ML estimates for real and hypothetical materials

In0.6875Al0.3125As0.6875P0.3125/InAs0.375P0.625 on Al0.8125Ga0.1875Sb(001)
functional: ML-HSE06 with spin–orbit coupling
remark: this method failed a lab check
Ev(In₀.₆₈₇₅Al₀.₃₁₂₅As₀.₆₈₇₅P₀.₃₁₂₅) - Ev(InAs₀.₃₇₅P₀.₆₂₅): 0.03 eV

InAs/In₀.₁₈₇₅Ga₀.₈₁₂₅As₀.₂₅P₀.₇₅ heterojunction, strained to GaAs (001)
functional: ML-HSE06 with spin–orbit coupling
remark: this method failed a lab check
Ev(InAs) - Ev(In₀.₁₈₇₅Ga₀.₈₁₂₅As₀.₂₅P₀.₇₅): 0.61 eV

Hg₀.₁₂₅Zn₀.₈₇₅S₀.₁₈₇₅Se₀.₈₁₂₅/InGaAs (In fraction 0.1875) heterojunction, strained to GaP (001)
functional: ML-HSE06 with spin–orbit coupling
remark: this method failed a lab check
Ev(Hg₀.₁₂₅Zn₀.₈₇₅S₀.₁₈₇₅Se₀.₈₁₂₅) - Ev(In₀.₁₈₇₅Ga₀.₈₁₂₅As): -0.92 eV

GaSb/InGaSb (In fraction 0.6875) heterojunction, strained to InAs (001)
functional: ML-HSE06 with spin–orbit coupling
remark: this method failed a lab check
Ev(GaSb) - Ev(In₀.₆₈₇₅Ga₀.₃₁₂₅Sb): -0.23 eV

CdSe/Hg₀.₃₁₂₅Cd₀.₄₃₇₅Mg₀.₂₅Te heterojunction, strained to ZnTe (001)
functional: ML-HSE06 with spin–orbit coupling
remark: this method failed a lab check
Ev(CdSe) - Ev(Hg₀.₃₁₂₅Cd₀.₄₃₇₅Mg₀.₂₅Te): -0.96 eV

In₀.₁₈₇₅Al₀.₈₁₂₅As₀.₀₆₂₅Sb₀.₉₃₇₅/In₀.₃₁₂₅Al₀.₆₈₇₅As₀.₈₇₅P₀.₁₂₅ heterojunction, strained to In₀.₉₃₇₅Al₀.₀₆₂₅As (001)
functional: ML-HSE06 with spin–orbit coupling
remark: this method failed a lab check
Ev(In₀.₁₈₇₅Al₀.₈₁₂₅As₀.₀₆₂₅Sb₀.₉₃₇₅) - Ev(In₀.₃₁₂₅Al₀.₆₈₇₅As₀.₈₇₅P₀.₁₂₅): 0.53 eV

AlAsP (P fraction 0.125)/In₀.₂₅Ga₀.₇₅As₀.₃₁₂₅P₀.₆₈₇₅ heterojunction, strained to GaAs (001)
functional: ML-HSE06 with spin–orbit coupling
remark: this method failed a lab check
Ev(AlAs₀.₈₇₅P₀.₁₂₅) - Ev(In₀.₂₅Ga₀.₇₅As₀.₃₁₂₅P₀.₆₈₇₅): -0.35 eV

AlAsP (P fraction 0.9375)/SiGe (Ge fraction 0.5) heterojunction, strained to Ge (001)
functional: ML-HSE06 with spin–orbit coupling
remark: this method failed a lab check
Ev(AlAs₀.₀₆₂₅P₀.₉₃₇₅) - Ev(Si₀.₅Ge₀.₅): -1.06 eV

GaAs/In0.4375Ga0.5625As on InP(001)
functional: ML-HSE06 with spin–orbit coupling
remark: this method failed a lab check
Ev(GaAs) - Ev(In₀.₄₃₇₅Ga₀.₅₆₂₅As): 0.15 eV

AlGaSb (Al fraction 0.875)/In₀.₉₃₇₅Al₀.₀₆₂₅As₀.₇₅Sb₀.₂₅ heterojunction, strained to InP (001)
functional: ML-HSE06 with spin–orbit coupling
remark: this method failed a lab check
Ev(Al₀.₈₇₅Ga₀.₁₂₅Sb) - Ev(In₀.₉₃₇₅Al₀.₀₆₂₅As₀.₇₅Sb₀.₂₅): 0.08 eV

AlGaAs (Al fraction 0.75)/In₀.₃₁₂₅Al₀.₅₆₂₅Ga₀.₁₂₅P heterojunction, strained to GaP (110)
functional: ML-HSE06 with spin–orbit coupling
remark: this method failed a lab check
Ev(Al₀.₇₅Ga₀.₂₅As) - Ev(In₀.₃₁₂₅Al₀.₅₆₂₅Ga₀.₁₂₅P): 0.48 eV

AlAsP (P fraction 0.1875)/GaAsSb (Sb fraction 0.9375) heterojunction, strained to Al₀.₁₂₅Ga₀.₈₇₅Sb (001)
functional: ML-HSE06 with spin–orbit coupling
remark: this method failed a lab check
Ev(AlAs₀.₈₁₂₅P₀.₁₈₇₅) - Ev(GaAs₀.₀₆₂₅Sb₀.₉₃₇₅): -0.83 eV

In0.125Al0.375Ga0.5N/Al0.3125Ga0.6875N on GaN(0001)
functional: ML-HSE06 with spin–orbit coupling
remark: this method failed a lab check
Ev(In₀.₁₂₅Al₀.₃₇₅Ga₀.₅N) - Ev(Al₀.₃₁₂₅Ga₀.₆₈₇₅N): 0.12 eV

In0.6875Ga0.3125As/InAs0.625P0.1875Sb0.1875 on InP(001)
functional: ML-HSE06 with spin–orbit coupling
remark: this method failed a lab check
Ev(In₀.₆₈₇₅Ga₀.₃₁₂₅As) - Ev(InAs₀.₆₂₅P₀.₁₈₇₅Sb₀.₁₈₇₅): -0.28 eV

HgZnTe (Hg fraction 0.625)/CdSeTe (Te fraction 0.875) heterojunction, strained to CdTe (001)
functional: ML-HSE06 with spin–orbit coupling
remark: this method failed a lab check
Ev(Hg₀.₆₂₅Zn₀.₃₇₅Te) - Ev(CdSe₀.₁₂₅Te₀.₈₇₅): 0.39 eV

InGaP (In fraction 0.5)/GaAsP (P fraction 0.8125) heterojunction, strained to GaAs (001)
functional: ML-HSE06 with spin–orbit coupling
remark: this method failed a lab check
Ev(In₀.₅Ga₀.₅P) - Ev(GaAs₀.₁₈₇₅P₀.₈₁₂₅): -0.24 eV

Al0.5625Ga0.4375As0.625Sb0.375/AlAs0.25P0.75 on GaAs(001)
functional: ML-HSE06 with spin–orbit coupling
remark: this method failed a lab check
Ev(Al₀.₅₆₂₅Ga₀.₄₃₇₅As₀.₆₂₅Sb₀.₃₇₅) - Ev(AlAs₀.₂₅P₀.₇₅): 1.14 eV

InAlAs (In fraction 0.0625)/Al₀.₈₇₅Ga₀.₁₂₅As₀.₈₇₅Sb₀.₁₂₅ heterojunction, strained to GaAs (001)
functional: ML-HSE06 with spin–orbit coupling
remark: this method failed a lab check
Ev(In₀.₀₆₂₅Al₀.₉₃₇₅As) - Ev(Al₀.₈₇₅Ga₀.₁₂₅As₀.₈₇₅Sb₀.₁₂₅): -0.29 eV

AlAs0.75P0.25/InAs on In0.625Al0.375As(001)
functional: ML-HSE06 with spin–orbit coupling
remark: this method failed a lab check
Ev(AlAs₀.₇₅P₀.₂₅) - Ev(InAs): -0.48 eV

AlAsSb (Sb fraction 0.0625)/Ge heterojunction, strained to Zn₀.₅₆₂₅Cd₀.₄₃₇₅S (001)
functional: ML-HSE06 with spin–orbit coupling
remark: this method failed a lab check
Ev(AlAs₀.₉₃₇₅Sb₀.₀₆₂₅) - Ev(Ge): -1.10 eV

InAs/MgSTe (Te fraction 0.4375) heterojunction, strained to Zn₀.₃₇₅Cd₀.₆₂₅Se (001)
functional: ML-HSE06 with spin–orbit coupling
remark: this method failed a lab check
Ev(InAs) - Ev(MgS₀.₅₆₂₅Te₀.₄₃₇₅): 1.01 eV

In₀.₅₆₂₅Al₀.₀₆₂₅Ga₀.₃₇₅As/In₀.₅Al₀.₅As₀.₃₇₅P₀.₆₂₅ heterojunction, strained to Ge (110)
functional: ML-HSE06 with spin–orbit coupling
remark: this method failed a lab check
Ev(In₀.₅₆₂₅Al₀.₀₆₂₅Ga₀.₃₇₅As) - Ev(In₀.₅Al₀.₅As₀.₃₇₅P₀.₆₂₅): 0.66 eV

SnGe (Ge fraction 0.25)/SiGe (Ge fraction 0.65625) heterojunction, strained to Si (001)
functional: ML-HSE06 with spin–orbit coupling
remark: this method failed a lab check
Ev(Sn₀.₇₅Ge₀.₂₅) - Ev(Si₀.₃₄₃₇₅Ge₀.₆₅₆₂₅): 0.77 eV

In₀.₆₂₅Al₀.₂₅Ga₀.₁₂₅P/InAs heterojunction, strained to GaAs (001)
functional: ML-HSE06 with spin–orbit coupling
remark: this method failed a lab check
Ev(In₀.₆₂₅Al₀.₂₅Ga₀.₁₂₅P) - Ev(InAs): -0.88 eV

In₀.₁₂₅Ga₀.₈₇₅As₀.₃₇₅Sb₀.₆₂₅/In₀.₈₇₅Al₀.₁₂₅As₀.₈₁₂₅P₀.₁₈₇₅ heterojunction, strained to InAs (001)
functional: ML-HSE06 with spin–orbit coupling
remark: this method failed a lab check
Ev(In₀.₁₂₅Ga₀.₈₇₅As₀.₃₇₅Sb₀.₆₂₅) - Ev(In₀.₈₇₅Al₀.₁₂₅As₀.₈₁₂₅P₀.₁₈₇₅): 0.56 eV

ZnSeTe (Te fraction 0.1875)/MgS heterojunction, strained to ZnSe (001)
functional: ML-HSE06 with spin–orbit coupling
remark: this method failed a lab check
Ev(ZnSe₀.₈₁₂₅Te₀.₁₈₇₅) - Ev(MgS): 2.05 eV

Hg₀.₁₈₇₅Zn₀.₃₁₂₅Cd₀.₅S/AlGaP (Al fraction 0.9375) heterojunction, strained to GaAs (001)
functional: ML-HSE06 with spin–orbit coupling
remark: this method failed a lab check
Ev(Hg₀.₁₈₇₅Zn₀.₃₁₂₅Cd₀.₅S) - Ev(Al₀.₉₃₇₅Ga₀.₀₆₂₅P): -0.52 eV

GaP0.6875Sb0.3125/In0.8125Al0.1875As0.9375P0.0625 on ZnSe(001)
functional: ML-HSE06 with spin–orbit coupling
remark: this method failed a lab check
Ev(GaP₀.₆₈₇₅Sb₀.₃₁₂₅) - Ev(In₀.₈₁₂₅Al₀.₁₈₇₅As₀.₉₃₇₅P₀.₀₆₂₅): 0.02 eV

GaAs0.125P0.875/Al0.4375Ga0.5625As0.4375P0.5625 on AlP(001)
functional: ML-HSE06 with spin–orbit coupling
remark: this method failed a lab check
Ev(GaAs₀.₁₂₅P₀.₈₇₅) - Ev(Al₀.₄₃₇₅Ga₀.₅₆₂₅As₀.₄₃₇₅P₀.₅₆₂₅): 0.02 eV

HgCdS (Hg fraction 0.5625)/AlAs heterojunction, strained to InP (001)
functional: ML-HSE06 with spin–orbit coupling
remark: this method failed a lab check
Ev(Hg₀.₅₆₂₅Cd₀.₄₃₇₅S) - Ev(AlAs): -0.55 eV

SiGe (Ge fraction 0.125)/SiSn (Sn fraction 0.03125) heterojunction, strained to Ge (110)
functional: ML-HSE06 with spin–orbit coupling
remark: this method failed a lab check
Ev(Si₀.₈₇₅Ge₀.₁₂₅) - Ev(Si₀.₉₆₈₇₅Sn₀.₀₃₁₂₅): 0.02 eV

In₀.₀₆₂₅Al₀.₀₆₂₅Ga₀.₈₇₅N/InGaN (In fraction 0.3125) heterojunction, strained to GaN (10−10)
functional: ML-HSE06 with spin–orbit coupling
remark: this method failed a lab check
Ev(In₀.₀₆₂₅Al₀.₀₆₂₅Ga₀.₈₇₅N) - Ev(In₀.₃₁₂₅Ga₀.₆₈₇₅N): -0.30 eV